ML-r2SCAN meta-GGA predicts that a neutral vacant Ni site (Va$_{Ni}$) in Ni$_2$TaAl (Fm$\bar{3}$m, #225) (Ni-rich conditions) has a defect formation enthalpy ΔH$_f$ of 1.08 eV.

ML-r2SCAN meta-GGA gives a neutral vacant N site (Va$_{N}$) in Sc$_2$TiN$_3$ (C2/m, #12) (N-rich conditions) a defect formation enthalpy ΔH$_f$ of 3.91 eV.

ML-r2SCAN meta-GGA gives a neutral vacant N site (Va$_{N}$) in SrNbN$_2$ (R$\bar{3}$m, #166) (N-rich conditions) a defect formation enthalpy ΔH$_f$ of 2.62 eV.

ML-r²SCAN+rVV10 predicts that a neutral vacant S site (Va$_{S}$) in Ba$_2$YAlS$_5$ (Cmc2$_1$, #36) (S-rich conditions) has a defect formation enthalpy ΔH$_f$ of 4.20 eV.

ML-r2SCAN meta-GGA gives a neutral vacant Sb site (Va$_{Sb}$) in rock-salt GdSb (Sb-rich conditions) a defect formation enthalpy ΔH$_f$ of 3.40 eV.

ML-r2SCAN meta-GGA predicts that a neutral vacant Mn site (Va$_{Mn}$) in Fe$_2$MnGe (P4/mmm, #123) (Mn-rich conditions) has a defect formation enthalpy ΔH$_f$ of 1.67 eV.

ML-r²SCAN+rVV10 predicts that a neutral vacant Te site (Va$_{Te}$) in ordered CaTe$_{0.5}$Se$_{0.5}$ (Pm, #6) (Te-rich conditions) has a defect formation enthalpy ΔH$_f$ of 4.45 eV.

ML-r2SCAN meta-GGA gives a neutral vacant Ba site (Va$_{Ba}$) in BaFe$_2$As$_2$ (I4/mmm, #139) (Ba-rich conditions) a defect formation enthalpy ΔH$_f$ of 3.31 eV.